Values estimated by a neural network for possibly hypothetical materials (not first-principles results).

Calculations on Ti₃Rh₅ on top of Si(110), with O segregated at the interface with ML-DFT (r2SCAN) yield an interface energy of -1.11 J/m².
Calculations on the (10-11) surface of Y2Ti2Mn15 (space group R-3m) with ML-DFT (r2SCAN) yield a surface energy of 1.66 J/m2.
Calculations on the La₀.₅Bi₀.₅Al₀.₅Lu₀.₅O₃/CaHf₀.₂₅Sn₀.₇₅O₃ interface (substrate: KTa₀.₇₅Nb₀.₂₅O₃(001)) with an ML model of a dielectric-dependent hybrid + spin-orbit coupling (remark: this method failed a lab check) yield a hole barrier from the first layer into the second of 1.45 eV.
Calculations on a native cobalt interstitial (Coᵢ) in triclinic Co₃InO₆ (space group P1̄) with an ML model of the study of a defect (r2SCAN, against HSE06's band edges) (remark: further charges may be stable) yield a defect's formation energy in mid-gap, under the growth that favours it of 2.57 eV.
With ML-DFT (PBEsol), we obtain for the (116) tetragonal CuRuSrGe₂ surface (space group I4̄m2) a surface energy of 1.05 J/m2.
Calculations on triclinic SrCrAs₂PdO₁₀ (space group P1̄) with ML-hybrid DFT (HSE06) yield an estimated band gap of 2.19 eV.
Calculations on trigonal V₂Nb₃Sc₂Y₂Si₃ (space group P31m) with ML-DFT (r2SCAN) yield a bulk modulus of 102 GPa.
Calculations on tetragonal Pd₁₀Al₁₁Y₁₂ (space group P4/mbm) with ML-DFT (r2SCAN) yield an estimated band gap of 0.00 eV.
With ML-r2SCAN+rVV10, we obtain for monoclinic ordered CdBr₁.₅Cl₀.₅ (space group Pm) a mean electron effective mass of 0.31 m_e.
With ML-DFT (r2SCAN), we obtain for Mg9Mn (space group Cmmm) a shear modulus of 23.2 GPa.
With ML-DFT (r2SCAN), we obtain for orthorhombic Bi₂RaSb₂O₉ (space group Cmc2₁) a mean electron effective mass of 0.45 m_e.
With ML-DFT (r2SCAN), we obtain for the interchange of one W atom and one Ta atom in monoclinic Ta₈GaSb₆AsW₂ (space group Cm) (charge: 0) an energy to exchange two nearby atoms of 0.05 eV.
Calculations on amorphous Ta46La28Ba26 oxide with ML-r2SCAN with HSE06's shift (remark: a learned potential made the glass; this method failed a lab check) yield an estimated Tauc gap of 5.22 eV.
With ML-DFT (r2SCAN), we obtain for Os on top of InGaP₂(110) an interface energy of 1.58 J/m².
With ML-hybrid DFT (HSE06), we obtain for Ga–Si–Sb–Se glass (17 at.% Ga, 22 at.% Si, 5 at.% Sb and 56 at.% Se) (remark: a learned potential made the glass) an estimated gap without tail states of 2.37 eV.
Calculations on the interchange of one F atom and one O atom in orthorhombic indium oxyfluoride (space group Fddd) (charge: 0) with ML-DFT (r2SCAN) yield an energy to exchange two nearby atoms of 0.76 eV.
Calculations on the (011) surface of SmCu2Ge (space group Pnma) with ML-DFT (LDA) yield a work function of 3.05 eV.
Calculations on tetragonal AuPd₅CuAl (space group I4/mmm) with ML-DFT (r2SCAN) yield a shear modulus of 50 GPa.
With ML-r2SCAN+rVV10, we obtain for the ZrSiSe/1L PdS₂ contact a unrelaxed work of separation of 0.28 J/m².
With ML-RPBE, we obtain for the (10-11) surface of YGaSb11Te14Rh12 (space group P3) an adsorption energy of H by RPBE of -0.11 eV.
Calculations on amorphous Hf53Y47 oxynitride with 34% N with ML-DFT (r2SCAN) (remark: a learned potential made the glass) yield a static dielectric constant of 21.6.
Calculations on K2Be(SO4)2·2H2O (space group P21/c) with ML-r2SCAN+rVV10 yield an estimated band gap of 6.32 eV.
Calculations on the (102) tetragonal Cd₂OTe surface (space group I4̄2d) with ML-DFT (r2SCAN) yield an ionization energy of 5.48 eV.
With ML-DFT (r2SCAN), we obtain for a dilute Cu solute in Ag (space group Fm-3m) a heat of solution from its element of 0.42 eV.